ML estimates

With ML-r2SCAN, we obtain for the (110) surface plane of tetragonal Ga5 Mn2 Y1 in I4/mmm, no. 139 a r²SCAN adsorption energy of H2O of -0.7 eV.
With an ML model of the study of adsorption in HSE06 (starting from r2SCAN+rVV10's structures), we obtain for the (112) surface plane of tetragonal Ba1 Ni1 Si1 in I41md, no. 109 a hydrogen adsorption energy calculated with the HSE06 hybrid functional of -0.8 eV.
With ML-RPBE, we obtain for the (10-11) surface of Co2Y3N3 in R-3 a ΔE_CH3* (RPBE) of 0.1 eV.
Calculations on the (0001) surface plane of hexagonal Pt1 S2 in P63/mmc, no. 194 with ML-RPBE yield an E_ads(H) from RPBE of 1.0 eV.
With ML-RPBE, we obtain for the (130) surface plane of orthorhombic In16 Mg7 Rh8 Ta1 in Cmcm, no. 63 an E_ads(H) from RPBE of -0.4 eV.
With ML-RPBE, we obtain for the (11-20) surface plane of rhombohedral Ca3 Li1 O6 Os1 in R-3c, no. 167 an E_ads(H) from RPBE of -0.5 eV.
Calculations on the (102) surface plane of tetragonal Be1 Hf2 Re1 in P4/mmm, no. 123 with ML-RPBE yield a ΔE_OH* (RPBE) of -1.9 eV.
Calculations on the (120) surface plane of orthorhombic Al2 Ca1 Mg1 Si3 Sr1 in Pmn21, no. 31 with ML-r2SCAN yield a r²SCAN ΔE_ads(O) of -2.0 eV.
Calculations on the (010) surface of FeCo4Ge in C2/m with ML-RPBE yield a ΔE_CO* (RPBE) of -1.5 eV.
Calculations on the (111) surface plane of orthorhombic La2 Mn1 Ni1 in Amm2, no. 38 with ML-RPBE yield an E_ads(N) from RPBE of -1.6 eV.
Calculations on the (010) surface plane of monoclinic Ir2 Pr1 Sn4 in C2/m, no. 12 with ML-RPBE yield an E_ads(O) from RPBE of -0.6 eV.
Calculations on the (311) surface plane of cubic Cs2 F6 Pb1 Sr1 in Fm-3m, no. 225 with an ML model of the study of adsorption in HSE06 (starting from r2SCAN's structures) yield a ΔE_ads(CO) at the HSE06 level of -0.1 eV.